Calculated results with some random noise added

| compound | system | theory | Eb ((Ga_Si–Li_i) (q = 0) formed from Ga_Si (q = -1) + Li_i (q = +1), positive if bound) [eV] |
|---|---|---|---|
| c-Si | complex formed by a substitutional Ga atom and the Li interstitial | approximate HSE06 | 0.67 |